Estimates from a network trained on simulations (not calculations):

Calculations on YAl3O6 (100) in Pmc21 with ML-r2SCAN yield a valence band maximum below the vacuum level of 5.8 eV.
With ML-GW (G0W0 from HSE06), we obtain for Ag2AlBO4 in P1 a predicted E_g of 3.3 eV.
Calculations on Nb at infinite dilution in fcc gold with ML-r2SCAN yield an enthalpy of solution from the pure element of 0.1 eV.
With ML-HSE06 + spin-orbit coupling, we obtain for In0.375Al0.625P/In0.1875Al0.4375Ga0.375Sb on In0.8125Al0.1875Sb(001) (remark: this method failed a lab check) a VBO (In0.375Al0.625P relative to In0.1875Al0.4375Ga0.375Sb) of -0.5 eV.